Estimates, from a fitted model

For each compound: ML-estimated bulk modulus [GPa]; ML-estimated atomic volume [Å³]; ML-estimated polycrystalline shear modulus [gigapascals]; ML-estimated total thermal conductivity [W/(m K)]
W3Sn, 260 16.5 124 32
AlZnF6, 29 11.4 39.5 7.2
GaLi3H6, 24 9.3 21.3 3.0
TcP2, 200 14.3 135 20
Co4EuNaAs4 (P4/mmm), 55 16.8 39.0 9
Re2Fe10Tm (I4/mmm), 180 13.2 85 9
NH4As4O6Cl, 25 13.1 13.7 1.4
CeAgP2, 90 20 44.6 3.6
ScLi3F6, 55 10.6 34.1 3.5
WPtO4, 190 11.6 69 8
Dy2Zr2O7, 170 13.1 92 1.9
Ir2NiSr3O9, 160 12.3 41.7 2.0
MgBr2O6, 21 14.6 17.0 2.2
Co0.04Fe0.96S3Sm, 78 19.6 35.2 1.6
Mn2C, 180 9.6 102 14
AuPd6Cr2, 160 14.9 57 25